Task: estimate the ML-r2SCAN result for BiLi6KO6 [R-3m, #166] (at 300 K).
Answer: lattice contribution to thermal conductivity in the isotopically pure limit 7.3 W/(m K)

Q: What does ML-r2SCAN+rVV10 give for Rb3Al2InBiP3 [P-1] (temperature: 300)?
A: The r2SCAN-BTE orientationally averaged lattice thermal conductivity at 300 K in the isotopically pure limit is 1.32 W/(m K).

Task: estimate the ML-r2SCAN result for TaZn4KO7 [P-1, #2].
Answer: r2SCAN-BTE orientationally averaged lattice thermal conductivity at 300 K in the isotopically pure limit 3.02 W/(m K)

Task: estimate the ML-r2SCAN+U result for Cu2FeMn3F12 [P21/c, #14] (at 300 K).
Answer: lattice contribution to thermal conductivity in the isotopically pure limit 1.85 W/(m K)